Ga2 Ge1 Pt8 in P4/mmm, tetragonal | ML-r2SCAN | Debye-averaged speed of sound: 2.34 km/s
K2 Sr2 Te3 in R-3m, rhombohedral | ML-r2SCAN | Debye-averaged speed of sound: 2.03 km/s